Surrogate-model predictions

Task: estimate the ML-predicted r2SCAN+rVV10 result for Cu(111) on SrHfO3(001) (orthorhombic perovskite structure) (remark: this method failed a lab check: a work of adhesion's change between two substrates).
Answer: work of separation W_sep 1.15 J/m^2

Q: What does ML-predicted r2SCAN+rVV10 give for a film of TiRu(100) on Nb3Sn(111)?
A: The work of separation W_sep is 4.38 J/m^2.

Q: What does ML-predicted r2SCAN+rVV10 give for a film of W2B(101) on CoGe(001)?
A: The work of separation W_sep is 4.59 J/m^2.

Q: What does ML-predicted r2SCAN+rVV10 give for a film of ZnSiAs2(100) on La4Ti3O12(10-14)?
A: The work of separation W_sep is 1.22 J/m^2.

Task: estimate the ML-predicted r2SCAN+rVV10 result for Pnma YAlO3(100) on P21/m HfSe3(001).
Answer: work of separation W_sep 0.48 J/m^2

Q: What does ML-predicted r2SCAN+rVV10 give for I4/mmm MoSi2(001) on Pa-3 MgTe2(100) (remark: this method failed a lab check: work of separation)?
A: The work of separation W_sep is 0.83 J/m^2.

Task: estimate the ML-predicted r2SCAN+rVV10 result for Fm-3m YH2(111) on R-3 ZnPdF6(0001) (remark: this method failed a lab check: work of separation).
Answer: work of separation W_sep 6.48 J/m^2

Q: What does ML-predicted r2SCAN+rVV10 give for a film of V3Si(110) on NdTe(100)?
A: The work of separation W_sep is 2.4 J/m^2.

Q: What does ML-predicted r2SCAN+rVV10 give for a film of Fe(110) on PtGe(101)?
A: The work of separation W_sep is 3.52 J/m^2.

Q: What does ML-predicted r2SCAN+rVV10 give for a film of Ar(100) on Sr2In2O5(100)?
A: The work of separation W_sep is 0.14 J/m^2.

Task: estimate the ML-predicted r2SCAN+rVV10 result for a film of cubic TaN(100) on Cu3TaSe4(110) (remark: this method failed a lab check: work of separation).
Answer: work of separation W_sep 0.94 J/m^2

Task: estimate the ML-predicted r2SCAN+rVV10 result for a film of Co2Al9(001) on Sr3Ti2O7(001) (remark: this method failed a lab check: work of separation).
Answer: work of separation W_sep 1.71 J/m^2